To the reader: each result here is what a machine-learned model estimates the named functional would give, not a calculation or measurement. Some random noise has been added.

The table lists the estimated DFT (r2SCAN) segregation energy (minimum dopant energy over interface sites minus its energy within the semiconductor) for an extra Zn atom between lattice sites at the interface that SiGe (110) forms with Sc (remark: an idealized interface) as -2.6 eV.
The predicted full dissociation energy (cost of separating the cluster into a vacancy and individual dopants, all neutral) for a vacancy decorated with two S and one N on adjacent substitutional sites in diamond-cubic germanium, using estimated hybrid DFT (HSE06), is 6.0 eV.
For bismuth on the oxygen site adjacent to a ruthenium interstitial defect in cuprite (red copper oxide), estimated hybrid DFT (HSE06) gives the pairing energy for neutral pair from neutral constituents (energy released on pairing) as 1.7 eV.
The estimated DFT (r2SCAN) functional places the dopant segregation energy for an extra S atom between lattice sites at the TiN/Ge (001) interface (remark: an idealized interface) at about -4.9 eV.
Result for the C_Si substitutional defect at the Si (001) face beneath a layer of Ta₂Co (relaxed from COD 1524529) (remark: an idealized interface), estimated DFT (r2SCAN) level, segregation energy (negative when the best interface site is more stable than a site inside the semiconductor): about -0.8 eV.
The predicted work of separation (relaxed, with the impurity staying on whichever surface gives the lower energy) for Ta (110) in contact with GaN (101̄0) across an interface containing P at 11.4 atoms per nm² (remark: this method failed its lab check), using estimated r2SCAN+rVV10, is 0.73 J/m².
Estimated DFT (r2SCAN) puts the work of separation (relaxed separated slabs minus the joined interface, per unit area, with the impurity on its preferred side) for the Ag (111)-on-La₂SiO₅ (1̄01) interface carrying 6.9 C atoms per square nanometre (remark: not checked against measurements) at about 0.2 J/m².
In the case of the Ta_i defect at the interface of Sb (arsenic type) on SiGe (001) (remark: an idealized interface), the interface segregation energy from estimated DFT (r2SCAN) is about -1.4 eV.
When the Pt (001)/MgO (110) interface after the addition of an amount of Cl equivalent to 0.55 ML (remark: not checked against measurements) is treated with estimated DFT (r2SCAN), the film-substrate work of separation (including relaxation, with the impurity remaining on the surface where it is more stable) is 0.5 J/m².
Method: estimated hybrid DFT (HSE06); property: binding energy of the complex for neutral defects (energy cost of separating the pair); structure: the C-Al pair (C_N–Al_i) in wurtzite gallium nitride; value: 3.5 eV.
The short answer is that the estimated hybrid DFT (HSE06) pair binding energy (neutral defects, > 0 is attractive) for a substitutional P impurity at the Ge site adjacent to a substitutional Be impurity at the Si site in zinc-blende Si0.5Ge0.5 (long-range-ordered alloy) is about 1.8 eV.
Estimated DFT (r2SCAN) predicts the best-site segregation energy for an extra Mo atom between lattice sites sitting between the Ni₅Ga₃ film and the Si (001) surface (remark: an idealized interface) to be about -3.0 eV.
[estimated DFT (r2SCAN)] The interface segregation energy (referenced to the dopant inside the semiconductor, negative if the best interface site attracts it) for a single Te atom replacing Si at the buried interface of a-Al₂Hf₂O₇-covered Si (001) (remark: an idealized interface; a learned potential made the glass) is -0.9 eV.
